Approximate values from a learned model for real and hypothetical materials:

Compound  Functional  Remark  Result
amorphous Si28.8Al5.5O65.8  ML-DFT (r2SCAN)  a learned potential made the glass  E_form -2.9 eV atom⁻¹
TiCo3 on GaN(10-10)  ML-DFT (r2SCAN)  -  areal energy density of the interface 1.6 J m⁻²